# Surrogate-model predictions for materials that may not exist

ML-r2SCAN+U predicts that BiCr2O5 in P21/m has a shear modulus of 64 GPa.

ML-r2SCAN meta-GGA predicts that a dilute solid solution of yttrium in rhodium in I4/mmm has a heat of solution from its element of -1.11 eV.

ML-r2SCAN with hybrid band edges gives Ga2AsP with an Al0.9Y0.1O1.5 overlayer (remark: a learned potential made the glass; this method failed a lab check) an electron barrier of 1.85 eV.

ML-r2SCAN+rVV10 with HSE06 band edges predicts that Au(111) on top of Zr-terminated orthorhombic perovskite-type CaZrO3(010) has an electron barrier of 2.96 eV.

ML-r2SCAN+rVV10 gives a-Hf–Ta–Zr–Al–O–N (12.9 at.% Hf, 10.9 at.% Ta, 4.6 at.% Zr, 4.6 at.% Al, 63 at.% O and 4 at.% N) (remark: a learned potential made the glass) a density of 7.84 g/cm³.

an ML model of the study of a defect (r2SCAN, against HSE06's band edges, with one trapped carrier's self-interaction removed) predicts that interstitial H in LuTa3O9 in P21/m (remark: further charges may be stable) has a defect's formation energy in mid-gap, under the growth that favours it of -0.23 eV.

ML-r2SCAN meta-GGA gives the (105) surface of BaPd2Sb2 in P4/nmm a work function of 3.75 eV.

ML-r2SCAN with HSE06 band edges gives Ti3Pt5 on InAlAs2(001) (remark: this method failed a lab check) an electron barrier of 0.57 eV.

ML-r2SCAN meta-GGA gives Sc2VRu2 in C2/c a phonon-limited resistivity at 300 K of 76 μΩ cm.

ML-r2SCAN meta-GGA predicts that the potassium copper silicide K3CuSi4 in Pmmn has a mean electron mass of 0.60 m_e.

ML-HSE06 hybrid DFT gives the (20-1) surface of AuVO4 in C2/c (from the bulk band edges) an ionization energy of 8.74 eV.

ML-r2SCAN meta-GGA gives a V3Cd electrode on SiO2 (remark: a learned potential made the glass) a unrelaxed work of separation of 0.64 J/m².

ML-r2SCAN meta-GGA gives NaTeO3 in P2_1/m (remark: without LO-TO splitting) a top optical phonon of 783 cm-1.

ML-r2SCAN meta-GGA predicts that Ni7Cu4Au in Cm has a predicted band gap of 0.00 eV.

ML-r2SCAN+rVV10 with HSE06 band edges gives an interstitial hydrogen atom in indium gallium selenide InGaSe3 in Cc (under the most favorable growth conditions for the defect) (remark: further charges may be stable) a formation energy with Fermi level in mid gap of 1.06 eV.

ML-r2SCAN on a learned potential's paths gives B migration by the vacancy mechanism in Pt2Co5GaB2 in P4/mbm (path: the easiest) a migration barrier of 2.15 eV.

ML-r2SCAN meta-GGA gives a-Si–Al–Ta–Y–O (15.4 at.% Si, 9.9 at.% Al, 6.8 at.% Ta, 2.1 at.% Y and 65.8 at.% O) (remark: a learned potential made the glass) a formation energy of -3.01 eV/atom.

ML-HSE06 hybrid DFT predicts that the thallium tin sulfide Tl2Sn2S5 in C2/c has an electronic permittivity of 6.95.

ML-HSEsol gives Al4SbAsN2 in Pm-3 an electronic permittivity of 8.4.

ML-HSE06 + spin-orbit coupling gives the junction between AlSb0.625P0.375 and In0.25Al0.1875Ga0.5625As0.25Sb0.75 on GaAs(001) (remark: this method failed a lab check) an electron barrier from the first layer into the second of 0.18 eV.

ML-r2SCAN with HSE06's shift predicts that a-WGeS (atomic ratio W:Ge:S = 8:7:85) (remark: a learned potential made the glass; this method failed a lab check) has a predicted Tauc gap of 2.02 eV.

ML-r2SCAN meta-GGA gives the (103) surface of KVO2(OH)2 in P212121 a surface energy of 0.28 J/m2.

ML-r2SCAN meta-GGA predicts that a neutral vacancy on the aluminum sublattice in intermetallic AlPt2 in Pm-3m (Al-rich conditions) has a defect formation energy of 2.95 eV.

ML-r2SCAN+rVV10 gives C28H32B2N8O2S4U in P-1 a predicted band gap of 1.65 eV.